This document contains no calculations or measurements, only machine-learned estimates of what each named method would give. Some random noise has been added.

With exchange and correlation described by ML-DFT-HSE06, the E_bind for neutral pair from neutral constituents (> 0 is attractive) for the (C_Ti + O_i) complex in tetragonal strontium titanium oxide is 0.5 eV.
As for a substitutional B atom at the SiGe(001) face beneath a layer of ScB₂ (remark: an idealized interface), the dopant segregation energy (positive if the dopant prefers the semiconductor interior to every interface site) with ML-DFT-r2SCAN comes out at -1.0 eV.
What does ML-r2SCAN+rVV10 give for the relaxed film-substrate work of separation of α-cristobalite-structured SiO₂(101) covered first with O impurities at 3.7e14 cm⁻² and then with W(110) (remark: this method failed a lab check: a work of adhesion's change between two substrates)? 0.5 J/m².
Applied to the dopant-decorated vacancy C3V in diamond cubic Si (Fd-3m) after capturing the Zn interstitial, ML-DFT-HSE06 gives the sequential binding energy (energy with which the preformed neutral cluster holds one further neutral interstitial) as 4.70 eV.
Checked the ML-DFT-HSE06 stepwise interstitial binding energy for the complex formed when one Pt atom in an interstitial position joins the dopant-decorated vacancy In4V in diamond cubic Si (Fd-3m) (remark: all defects neutral) and got 1.4 eV.
Within the ML-DFT-r2SCAN approximation, the segregation energy per atom (most stable interface position minus a position inside the semiconductor) for TiGe₂ (C54) on Si(111) with an interstitial S atom at the interface (remark: an idealized interface) takes the value -3.2 eV.
Evaluating the interface segregation energy (lowest-energy interface site minus semiconductor bulk site) for the Pb/Si(111) heterointerface hosting a single B interstitial (remark: an idealized interface) with ML-DFT-r2SCAN gives -1.87 eV.
This section concerns substitutional Be at the boundary between Ge(110) and a film of NiSi (MnP type) (remark: an idealized interface), whose segregation energy (final minus initial energy as the dopant leaves the semiconductor interior for the best interface site) in ML-DFT-r2SCAN is -0.6 eV.
Evaluating the segregation energy (minimum dopant energy over interface sites minus its energy within the semiconductor) for the N_Si substitutional defect at an interface site in the Pt₂Sn₃/Si(111) stack (remark: an idealized interface) with ML-DFT-r2SCAN gives about -1.59 eV.
